crystal, space group, case, method, remark, result
Si/Si0.375Ge0.59375Sn0.03125 heterojunction on a (001) Si0.21875Ge0.78125 substrate, -, -, ML-HSE06 + SOC, this method failed a lab check, CBO (Si0.375Ge0.59375Sn0.03125 relative to Si) 0.6 eV
Co4B3, Pnma, -, ML-PBEsol, -, ρ(300 K) 58 μΩ·cm
orthorhombic Zr3TaCo4, Cmmm, -, ML-PBEsol, -, ρ(300 K) 33 μΩ·cm
Al35BSe36, P3m1, -, ML-HSE06+D3, -, heat of formation -0.8 eV/atom
non-crystalline aluminum barium hafnium oxide (Al0.86Ba0.07Hf0.07O1.5), -, -, ML-r²SCAN+rVV10, a learned potential made the glass, ΔE_form -3.3 eV/atom
amorphous Si52La27B21 oxide, -, -, ML-r²SCAN, a learned potential made the glass, static k value 9
Cs2InAs, F-43m, -, ML-r²SCAN, -, r2SCAN-calculated ε_inf 9
rhombohedral Sc3Cu9Sn3Au16, R-3m, "neutral vacancy on the Cu sublattice (V_{Cu}), Cu-rich regime", ML-r²SCAN, -, defect formation enthalpy ΔHf 0.3 eV
orthorhombic NpIn8PdPt4, Cmmm, -, ML-r²SCAN, -, plasma frequency ωp 4.0 eV
tetragonal La9As5O5, P4/n, -, ML-r²SCAN+rVV10, -, B0 78 GPa
"non-crystalline YLaON (43.2 at.% Y, 4.8 at.% La, 12 at.% O and 40 at.% N)", -, -, ML-r²SCAN, a learned potential made the glass, static k value 22
tetragonal SrV6W6O34, P-4, -, ML-r²SCAN+rVV10, -, direction-averaged phonon thermal conductivity of the isotopically pure crystal at 300 K from the Boltzmann transport equation with r2SCAN 1.9 W m⁻¹ K⁻¹
rhombohedral YMgSc4Se8, R3m, -, ML-PBEsol, -, heat of formation -1.7 eV/atom
rhombohedral ordered CaTe0.5Se0.5, R3m, -, ML-r²SCAN+rVV10, -, predicted bandgap energy 2.7 eV
tetragonal TiCo7, P4/mmm, -, ML-optB86b-vdW, -, predicted bandgap energy 0.0 eV
amorphous SiO2/HfO2 with an oxide layer of 75% Gd and 25% Pm, -, -, ML-r²SCAN, a learned potential made the glass; this method failed a lab check; the HfO2 is largely crystalline, Vth change -0.48 V
"non-crystalline Se-Sb-B (20 at.% Sb and 6 at.% B, balance Se)", -, -, ML-r²SCAN+rVV10, a learned potential made the glass, E 17 GPa
orthorhombic CuTe, Pmmm, -, "ML-r²SCAN, quasi-harmonic to first order", -, average linear CTE at 300 K (r2SCAN) 19 ppm/°C
film of rhombohedral Bi2Se3(0001) on chalcopyrite CuInTe2(001), -, -, ML-r²SCAN+rVV10 with HSE06 band edges, -, VBO (Bi2Se3 relative to CuInTe2) -0.3 eV
tetragonal Ti2RhPdAg2Al2, P-4m2, -, ML-r²SCAN, -, plasma frequency ωp 3.2 eV
monolayer α-In2Se3 (octahedral In down) on VN(100), -, -, ML-r²SCAN+rVV10 with HSE06 band edges, this method failed a lab check, φBn -0.5 eV
Cu(111) bonded to Ca-terminated CaTiO3(010), -, -, ML-r²SCAN+rVV10 with HSE06 band edges, -, φBn 1.2 eV
orthorhombic CoPu9, Cmc2_1, (100) surface plane, ML-r²SCAN, -, ΔE_ads(OH) at the r²SCAN level -2.0 eV
orthorhombic ordered MgSe0.5S0.5, Pmma, -, ML-r²SCAN and r²SCAN+rVV10, -, electronic contribution to the dielectric constant 4.3
a-Al0.7Sr0.3O1.35/4H-SiC, -, -, ML-r²SCAN with hybrid band edges, a learned potential made the glass; this method failed a lab check, CBO (barrier for electrons) 0.8 eV
hexagonal Zr5Bi3S, P6_3/mcm, -, ML-r²SCAN, -, predicted bandgap energy 0.0 eV
trigonal Sr2YIr2CrO8, P-3m1, -, ML-HSE06, -, predicted bandgap energy 0.4 eV
"crystalline BiC–a-ZrO2 interface, with 4.5 O/nm² at the interface", -, -, ML-r²SCAN, a learned potential made the glass, unrelaxed interfacial separation energy per unit area 2.5 J m⁻²
Ti3V2Mo3C8, P63/mmc, -, ML-r²SCAN, -, B0 312 GPa
"non-crystalline SiYON (24.9 at.% Si, 11.2 at.% Y, 58.8 at.% O and 5.1 at.% N)", -, -, ML-HSE06, a learned potential made the glass, predicted gap with tail states 5.1 eV
monoclinic CaLaAuTe3, P2_1/m, "La vacancy hopping, ion charge: -2, path: the easiest", ML-r²SCAN+rVV10 on a learned potential's paths, -, diffusion barrier 1.7 eV
monoclinic Y9ZrSbAs2P7, C2/m, -, ML-r²SCAN, -, G 63 GPa